formula & method & remark & formation energy [eV atom⁻¹] \\
\hline
amorphous Ti$_{70}$Zr$_{24}$B$_{6}$ alloy (at.%) & ML-r²SCAN & a learned potential made the glass & 0.07 \\
a-(ZnO)$_{0.36}$(SiO$_{2}$)$_{0.29}$(WO$_{3}$)$_{0.27}$(GeO$_{2}$)$_{0.08}$ & ML-r²SCAN+rVV10 & a learned potential made the glass & -2.24 \\
a-Si$_{64}$C$_{36}$ (2.225 g/cc) & ML-r²SCAN+rVV10 & a learned potential made the glass & 0.36 \\
a-(B$_{2}$O$_{3}$)$_{0.5}$(SiO$_{2}$)$_{0.276}$(Li$_{2}$O)$_{0.121}$(P$_{2}$O$_{5}$)$_{0.103}$ & ML-r²SCAN+rVV10 & a learned potential made the glass & -2.57 \\
amorphous Hf$_{66}$Fe$_{9}$B$_{25}$ alloy (at.%) & ML-r²SCAN & a learned potential made the glass & -0.16 \\
amorphous Cu64Mg18La18 oxide & ML-r²SCAN+rVV10 & a learned potential made the glass & -1.97 \\
a-In$_{4}$Te$_{34}$Se$_{62}$ (at.%) & ML-r²SCAN+rVV10 & a learned potential made the glass & 0.05 \\
a-(SiO$_{2}$)$_{0.48}$(MgO)$_{0.402}$(Al$_{2}$O$_{3}$)$_{0.117}$ & ML-r²SCAN+rVV10 & a learned potential made the glass & -3.03 \\
a-Sb$_{62}$Te$_{4}$Se$_{34}$ (at.%) & ML-r²SCAN+rVV10 & a learned potential made the glass & -0.04 \\
amorphous Bi29Ge18Te53 & ML-r²SCAN+rVV10 & a learned potential made the glass & -0.04 \\
amorphous Ga$_{62}$Hf$_{24}$Zr$_{14}$ alloy (at.%) & ML-r²SCAN & a learned potential made the glass & -0.34 \\
a-(Ta$_{2}$O$_{5}$)$_{0.55}$(Ga$_{2}$O$_{3}$)$_{0.34}$(B$_{2}$O$_{3}$)$_{0.11}$ & ML-r²SCAN+rVV10 & a learned potential made the glass & -2.67 \\
a-(In$_{2}$O$_{3}$)$_{0.399}$(ZrO$_{2}$)$_{0.322}$(HfO$_{2}$)$_{0.28}$ & ML-r²SCAN+rVV10 & a learned potential made the glass & -2.67 \\
a-Sn$_{81}$H$_{19}$ (at.%, 2.341 g/cc) & ML-r²SCAN+rVV10 & a learned potential made the glass & 0.24 \\
a-S$_{60}$Nb$_{40}$ & ML-r²SCAN+rVV10 & a learned potential made the glass & -0.93 \\
a-HfO$_{2}$–ZrO$_{2}$–TiO$_{2}$ (63 mol% HfO$_{2}$, 23 mol% ZrO$_{2}$, 14 mol% TiO$_{2}$) & ML-r²SCAN+rVV10 & a learned potential made the glass & -3.66 \\
a-Zr$_{0.65}$Mg$_{0.35}$O$_{0.66}$N$_{0.66}$ & ML-r²SCAN+rVV10 & a learned potential made the glass & -2.40 \\
amorphous La71In22Sn7 oxide & ML-r²SCAN+rVV10 & a learned potential made the glass & -3.14 \\
a-(Ta$_{2}$O$_{5}$)$_{0.418}$(SiO$_{2}$)$_{0.582}$ & ML-r²SCAN+rVV10 & a learned potential made the glass & -2.99 \\
amorphous Zr52La37Ge11 oxide & ML-r²SCAN+rVV10 & a learned potential made the glass & -3.52 \\
a-Cu$_{19}$O$_{81}$ (at.%) & ML-r²SCAN & a learned potential made the glass & -0.84 \\
a-Zr$_{68}$B$_{10}$N$_{22}$ (at.%, 2.253 g/cc) & ML-r²SCAN+rVV10 & a learned potential made the glass & -0.77 \\
a-(SnO$_{2}$)$_{0.43}$(ZnO)$_{0.43}$(GeO$_{2}$)$_{0.14}$ & ML-r²SCAN+rVV10 & a learned potential made the glass & -1.69 \\
a-(Al$_{2}$O$_{3}$)$_{0.43}$(SiO$_{2}$)$_{0.519}$(Li$_{2}$O)$_{0.052}$ & ML-r²SCAN+rVV10 & a learned potential made the glass & -3.07 \\
amorphous Sb28In8Sn13Se51 & ML-r²SCAN+rVV10 & a learned potential made the glass & -0.25 \\
amorphous Ni80Al12B8 oxide & ML-r²SCAN+rVV10 & a learned potential made the glass & -1.78 \\
a-W$_{42}$Si$_{58}$ (at.%) & ML-r²SCAN & a learned potential made the glass & 0.08 \\
a-Si-Al-Zn-La-O (cation ratio Si:Al:Zn:La = 63:28:6:3) & ML-r²SCAN+rVV10 & a learned potential made the glass & -2.99 \\
a-Sc$_{2}$O$_{3}$–La$_{2}$O$_{3}$ (74 mol% Sc$_{2}$O$_{3}$, 26 mol% La$_{2}$O$_{3}$) & ML-r²SCAN+rVV10 & a learned potential made the glass & -3.77 \\
amorphous Sr32Sc29Al20Hf19 oxynitride with 41% N & ML-r²SCAN+rVV10 & a learned potential made the glass & -2.63 \\
a-Ge$_{8}$Te$_{30}$Se$_{62}$ (at.%) & ML-r²SCAN+rVV10 & a learned potential made the glass & 0.04 \\
a-(TiO$_{2}$)$_{0.824}$(Ta$_{2}$O$_{5}$)$_{0.176}$ & ML-r²SCAN+rVV10 & a learned potential made the glass & -3.21 \\